* junction between LaAlO₃ and PbTiO₃ grown on SrTiO₃(001): an ML model of a dielectric-dependent hybrid + spin-orbit coupling (remark: this method failed a lab check) E_v(LaAlO₃) - E_v(PbTiO₃) -1.15 eV
* junction between LaₓY₁₋ₓScO₃ (x = 0.5) and BaSnO₃ grown on BiScO₃(001): an ML model of a dielectric-dependent hybrid + spin-orbit coupling (remark: this method failed a lab check) E_v(La₀.₅Y₀.₅ScO₃) - E_v(BaSnO₃) 0.62 eV
* SrTiO3/PbHfO3 on BaTiO3(001): an ML model of a dielectric-dependent hybrid + spin-orbit coupling (remark: this method failed a lab check) E_v(SrTiO₃) - E_v(PbHfO₃) -0.45 eV
* NaTaO3/LaAl0.25Sc0.75O3 on SrTiO3(001): an ML model of a dielectric-dependent hybrid + spin-orbit coupling (remark: this method failed a lab check) E_v(NaTaO₃) - E_v(LaAl₀.₂₅Sc₀.₇₅O₃) -0.33 eV
* junction between SrHfO₃ and SrHfₓTi₁₋ₓO₃ (x = 0.75) grown on LaAl₀.₅Y₀.₅O₃(001): an ML model of a dielectric-dependent hybrid + spin-orbit coupling (remark: this method failed a lab check) E_v(SrHfO₃) - E_v(SrHf₀.₇₅Ti₀.₂₅O₃) -0.17 eV
* junction between β-AlInₓGa₁₋ₓO₃ (x = 0.5) and β-Al₁.₂₅In₀.₂₅Ga₀.₅O₃ grown on β-Ga₂O₃(001): an ML model of a dielectric-dependent hybrid + spin-orbit coupling (remark: this method failed a lab check) E_v(β-AlIn₀.₅Ga₀.₅O₃) - E_v(β-Al₁.₂₅In₀.₂₅Ga₀.₅O₃) 0.26 eV
* junction between BaₓPb₁₋ₓHfO₃ (x = 0.5) and CaSnO₃ grown on BiScO₃(001): an ML model of a dielectric-dependent hybrid + spin-orbit coupling (remark: this method failed a lab check) E_v(Ba₀.₅Pb₀.₅HfO₃) - E_v(CaSnO₃) 1.18 eV
* junction between β-Al₁.₂₅In₀.₅Ga₀.₂₅O₃ and β-(InₓGa₁₋ₓ)₂O₃ (x = 0.125) grown on β-Al₁.₅In₀.₅O₃(001): an ML model of a dielectric-dependent hybrid + spin-orbit coupling (remark: this method failed a lab check) E_v(β-Al₁.₂₅In₀.₅Ga₀.₂₅O₃) - E_v(β-In₀.₂₅Ga₁.₇₅O₃) -0.15 eV
* junction between β-Al₀.₇₅In₀.₅Ga₀.₇₅O₃ and β-(AlₓGa₁₋ₓ)₂O₃ (x = 0.25) grown on β-AlGaO₃(010): an ML model of a dielectric-dependent hybrid + spin-orbit coupling (remark: this method failed a lab check) E_v(β-Al₀.₇₅In₀.₅Ga₀.₇₅O₃) - E_v(β-Al₀.₅Ga₁.₅O₃) 0.05 eV
* junction between YₓBi₁₋ₓLuO₃ (x = 0.5) and LaScO₃ grown on KTaO₃(001): an ML model of a dielectric-dependent hybrid + spin-orbit coupling (remark: this method failed a lab check) E_v(Y₀.₅Bi₀.₅LuO₃) - E_v(LaScO₃) 1.13 eV
* junction between β-(AlₓGa₁₋ₓ)₂O₃ (x = 0.75) and β-AlInₓGa₁₋ₓO₃ (x = 0.25) grown on β-Ga₂O₃(001): an ML model of a dielectric-dependent hybrid + spin-orbit coupling (remark: this method failed a lab check) E_v(β-Al₁.₅Ga₀.₅O₃) - E_v(β-AlIn₀.₂₅Ga₀.₇₅O₃) -0.14 eV
* junction between β-Al₀.₂₅In₀.₂₅Ga₁.₅O₃ and β-(AlₓGa₁₋ₓ)₂O₃ (x = 0.625) grown on β-Al₀.₇₅Ga₁.₂₅O₃(010): an ML model of a dielectric-dependent hybrid + spin-orbit coupling (remark: this method failed a lab check) E_v(β-Al₀.₂₅In₀.₂₅Ga₁.₅O₃) - E_v(β-Al₁.₂₅Ga₀.₇₅O₃) 0.11 eV
* junction between CaₓPb₁₋ₓHfO₃ (x = 0.5) and BaₓPb₁₋ₓHfO₃ (x = 0.5) grown on SrTiO₃(001): an ML model of a dielectric-dependent hybrid + spin-orbit coupling (remark: this method failed a lab check) E_v(Ca₀.₅Pb₀.₅HfO₃) - E_v(Ba₀.₅Pb₀.₅HfO₃) 0.60 eV
* junction between PbHfO₃ and Ba₀.₅Ca₀.₅Zr₀.₂₅Hf₀.₇₅O₃ grown on LaInO₃(001): an ML model of a dielectric-dependent hybrid + spin-orbit coupling (remark: this method failed a lab check) E_v(PbHfO₃) - E_v(Ba₀.₅Ca₀.₅Zr₀.₂₅Hf₀.₇₅O₃) 1.19 eV
* La0.5Y0.5Sc0.75Lu0.25O3/PbZrO3 on CaZr0.75Ti0.25O3(001): an ML model of a dielectric-dependent hybrid + spin-orbit coupling (remark: this method failed a lab check) E_v(La₀.₅Y₀.₅Sc₀.₇₅Lu₀.₂₅O₃) - E_v(PbZrO₃) -0.56 eV
* junction between β-Al₀.₇₅In₀.₅Ga₀.₇₅O₃ and β-AlₓIn₁₋ₓGaO₃ (x = 0.75) grown on β-Ga₂O₃(010): an ML model of a dielectric-dependent hybrid + spin-orbit coupling (remark: this method failed a lab check) E_v(β-Al₀.₇₅In₀.₅Ga₀.₇₅O₃) - E_v(β-Al₀.₇₅In₀.₂₅GaO₃) 0.03 eV
* junction between NaSbO₃ and SrGeO₃ grown on BiScO₃(001): an ML model of a dielectric-dependent hybrid + spin-orbit coupling (remark: this method failed a lab check) E_v(NaSbO₃) - E_v(SrGeO₃) -0.68 eV
* junction between YAlₓIn₁₋ₓO₃ (x = 0.25) and KTaₓNb₁₋ₓO₃ (x = 0.75) grown on Ca₀.₅Pb₀.₅Zr₀.₅Ge₀.₅O₃(001): an ML model of a dielectric-dependent hybrid + spin-orbit coupling (remark: this method failed a lab check) E_v(YAl₀.₂₅In₀.₇₅O₃) - E_v(KTa₀.₇₅Nb₀.₂₅O₃) 0.14 eV
* junction between PbGeO₃ and LaAlO₃ grown on LaAl₀.₇₅Y₀.₂₅O₃(001): an ML model of a dielectric-dependent hybrid + spin-orbit coupling (remark: this method failed a lab check) E_v(PbGeO₃) - E_v(LaAlO₃) 0.83 eV
* junction between SrHfₓSn₁₋ₓO₃ (x = 0.5) and KTaO₃ grown on SrHfO₃(001): an ML model of a dielectric-dependent hybrid + spin-orbit coupling (remark: this method failed a lab check) E_v(SrHf₀.₅Sn₀.₅O₃) - E_v(KTaO₃) -0.65 eV
* junction between BaₓSr₁₋ₓHfO₃ (x = 0.5) and PbZrO₃ grown on PbSnO₃(001): an ML model of a dielectric-dependent hybrid + spin-orbit coupling (remark: this method failed a lab check) E_v(Ba₀.₅Sr₀.₅HfO₃) - E_v(PbZrO₃) -1.27 eV
* junction between β-(AlₓGa₁₋ₓ)₂O₃ (x = 0.375) and β-Al₀.₂₅In₀.₅Ga₁.₂₅O₃ grown on β-Al₀.₇₅In₀.₅Ga₀.₇₅O₃(001): an ML model of a dielectric-dependent hybrid + spin-orbit coupling (remark: this method failed a lab check) E_v(β-Al₀.₇₅Ga₁.₂₅O₃) - E_v(β-Al₀.₂₅In₀.₅Ga₁.₂₅O₃) -0.14 eV
* junction between PbTiO₃ and BaTiO₃ grown on NdGaO₃(001): an ML model of a dielectric-dependent hybrid + spin-orbit coupling (remark: this method failed a lab check) E_v(PbTiO₃) - E_v(BaTiO₃) 0.96 eV
* junction between β-AlGaO₃ and β-(ScₓGa₁₋ₓ)₂O₃ (x = 0.75) grown on β-Ga₂O₃(010): an ML model of a dielectric-dependent hybrid + spin-orbit coupling (remark: this method failed a lab check) E_v(β-AlGaO₃) - E_v(β-Sc₁.₅Ga₀.₅O₃) -0.07 eV
* junction between LaInO₃ and SrₓPb₁₋ₓHfO₃ (x = 0.5) grown on PbSnO₃(001): an ML model of a dielectric-dependent hybrid + spin-orbit coupling (remark: this method failed a lab check) E_v(LaInO₃) - E_v(Sr₀.₅Pb₀.₅HfO₃) -0.56 eV
* junction between KₓAg₁₋ₓTaO₃ (x = 0.5) and KNbO₃ grown on Ba₀.₅Pb₀.₅Sn₀.₅Ti₀.₅O₃(001): an ML model of a dielectric-dependent hybrid + spin-orbit coupling (remark: this method failed a lab check) E_v(K₀.₅Ag₀.₅TaO₃) - E_v(KNbO₃) -0.03 eV
* β-AlIn0.5Ga0.5O3/β-AlGaO3 on β-Al0.5Ga1.5O3(−201): an ML model of a dielectric-dependent hybrid + spin-orbit coupling (remark: this method failed a lab check) E_v(β-AlIn₀.₅Ga₀.₅O₃) - E_v(β-AlGaO₃) 0.49 eV
* junction between Ba₀.₅Sr₀.₅Hf₀.₂₅Sn₀.₇₅O₃ and PbZrₓSn₁₋ₓO₃ (x = 0.75) grown on Ba₀.₅Ca₀.₅ZrO₃(001): an ML model of a dielectric-dependent hybrid + spin-orbit coupling (remark: this method failed a lab check) E_v(Ba₀.₅Sr₀.₅Hf₀.₂₅Sn₀.₇₅O₃) - E_v(PbZr₀.₇₅Sn₀.₂₅O₃) -1.20 eV
* junction between β-(AlₓGa₁₋ₓ)₂O₃ (x = 0.625) and β-Al₀.₂₅In₀.₅Ga₁.₂₅O₃ grown on β-Al₀.₅In₀.₂₅Ga₁.₂₅O₃(001): an ML model of a dielectric-dependent hybrid + spin-orbit coupling (remark: this method failed a lab check) E_v(β-Al₁.₂₅Ga₀.₇₅O₃) - E_v(β-Al₀.₂₅In₀.₅Ga₁.₂₅O₃) -0.37 eV
* junction between β-(AlₓGa₁₋ₓ)₂O₃ (x = 0.375) and β-Al₀.₅In₀.₂₅Ga₁.₂₅O₃ grown on β-Al₀.₅Ga₁.₅O₃(010): an ML model of a dielectric-dependent hybrid + spin-orbit coupling (remark: this method failed a lab check) E_v(β-Al₀.₇₅Ga₁.₂₅O₃) - E_v(β-Al₀.₅In₀.₂₅Ga₁.₂₅O₃) -0.10 eV
* junction between KTaO₃ and K₀.₅Ag₀.₅Nb₀.₇₅Sb₀.₂₅O₃ grown on Sr₀.₅Ca₀.₅SnO₃(001): an ML model of a dielectric-dependent hybrid + spin-orbit coupling (remark: this method failed a lab check) E_v(KTaO₃) - E_v(K₀.₅Ag₀.₅Nb₀.₇₅Sb₀.₂₅O₃) -0.25 eV
* CaZr0.5Sn0.5O3/BaSnO3 on YInO3(001): an ML model of a dielectric-dependent hybrid + spin-orbit coupling (remark: this method failed a lab check) E_v(CaZr₀.₅Sn₀.₅O₃) - E_v(BaSnO₃) -0.03 eV